Machine-learning estimates, not calculations

At the surrogate HSE06 level, Sb on Si's site next to Ti on Si's site in 4H-SiC shows a binding energy, neutral complex from neutral partners of 0.61 eV.